Rough figures, taken from calculations and perturbed at random.

The energy of the highest saddle point for an impurity jump that approximate r2SCAN assigns to diffusion of F-site O via F vacancies in CaF<sub>2</sub> (Fm-3m, No. 225, fluorite-type, net charge 0) is about 1.27 eV.
We report the approximate HSE06 metastable (0/-1) level's depth below the conduction band minimum for Zn on Ga's site next to a vacancy of O in beta-Ga2O3 (C2/m) as about 1.23 eV.
At the approximate r2SCAN+rVV10 level, the energy per unit area to separate the interface into unrelaxed slabs for 1L-BiOBr supported on Au(100) is 0.7 J/m^2.
The approximate HSE06 number for the ΔE<sub>seg</sub> (bulk Si → interface) of Sn in place of Ge or Si at the interface of Si0.5Ge0.5 on Si(001) (1.69×10¹⁴ per cm²) (remark: the alloy is an ordered stand-in) is about -0.1 eV.
Note on Al on Ga's site next to In on Ga's site in wurtzite GaN (P63mc): binding energy of the complex (positive = bound) for (Al<sub>Ga</sub>–In<sub>Ga</sub>)<sup>0</sup> from Al<sub>Ga</sub><sup>0</sup> + In<sub>Ga</sub><sup>0</sup> with approximate r2SCAN is about -0.05 eV.
Approximate HSE06 | a substitutional Fe impurity (Al or Ga site) at the AlN/GaN(0001) interface (2.85×10¹⁴ per cm²) | ΔE (substituting for Ga in bulk GaN, relative to the main interface site) | 0.09 eV
The binding energy of the complex (positive = bound) for (Ca<sub>Zr</sub>–Ta<sub>Zr</sub>)<sup>-2</sup> from Ca<sub>Zr</sub><sup>-2</sup> + Ta<sub>Zr</sub><sup>0</sup> that approximate r2SCAN assigns to substitutional Ta on the Zr site neighboring substitutional Ca on the Zr site in monoclinic ZrO<sub>2</sub> is 0.25 eV.
For the H interstitial neighboring substitutional N on the O site in rock-salt MgO (remark: N_O–H_i(+4) may not be converged), the (+4/+1) level relative to the valence band maximum expected from approximate HSE06 is about 0.14 eV.
Property: impurity segregation energy (interface minus bulk GaSb); system: silicon substituted for gallium at the interface of InAs grown on GaSb(001) (1.33×10¹⁴ per cm²); approximate r2SCAN value: -0.09 eV.
With the approximate HSE06 functional, the binding energy of the complex (positive = bound) for (C<sub>O</sub>–Ta<sub>Hf</sub>)<sup>-7</sup> from C<sub>O</sub><sup>-2</sup> + Ta<sub>Hf</sub><sup>-5</sup> for substitutional Ta on the Hf site neighboring substitutional C on the O site in o-HfO<sub>2</sub> (Pca2<sub>1</sub>, No. 29) (remark: some electrons of C_O–Ta_Hf(-7) may be the host's own; C_O–Ta_Hf(-7) may not be converged; some electrons of Ta_Hf(-5) may be the host's own; Ta_Hf(-5) may not be converged) works out to about -0.92 eV.
Note on the H interstitial neighboring a Si-site vacancy in sinoite (Si<sub>2</sub>N<sub>2</sub>O) (remark: v_Si–H_i(-3) may not be converged): (-2/-3) level relative to the valence band maximum with approximate PBE0 is 4.9 eV.
At the approximate PBE0 level, the metastable (-2/-3) level relative to the valence band maximum for substitutional Sr on the Hf site neighboring substitutional In on the Hf site in monoclinic HfO<sub>2</sub> (P2<sub>1</sub>/c, No. 14) is 1.9 eV.
The table lists the approximate HSE06 energy of the highest saddle point for an impurity jump for diffusion of N-site C via N vacancies in BN (P6<sub>3</sub>/mmc, No. 194, hexagonal, net charge 0) as about 5.44 eV.
The table lists the approximate HSE06 binding energy of the complex (positive = bound) for neutral defects for substitutional O on the S site neighboring substitutional F on the S site in molybdenite (MoS<sub>2</sub>) (P6<sub>3</sub>/mmc, No. 194) as about 0.23 eV.
If you need the energy of segregation from the bulk for Sn for Si in the film (site 3, with 6 Zr and 3 Si as neighbours) at a contact of amorphous Zr0.50Si0.50 on Si, sample 2, approximate r2SCAN (VASP, relaxed, spin orbit: False) gives -0.2 eV.
Note that the approximate r2SCAN (Ansatz, on a learned potential's structure, mesh ang: 32) mean segregation energy ΔE<sub>seg</sub> per point defect for the Σ3(112) grain boundary of molybdenum with solute O in interstice 1 is -2.04 eV.
As for substitutional Mg on the Sc site neighboring substitutional Al on the Sc site in cubic Sc<sub>2</sub>O<sub>3</sub>, the binding energy of the complex (positive = bound) for (Al<sub>Sc</sub>–Mg<sub>Sc</sub>)<sup>-1</sup> from Al<sub>Sc</sub><sup>0</sup> + Mg<sub>Sc</sub><sup>-1</sup> with approximate r2SCAN comes out at 0.04 eV.
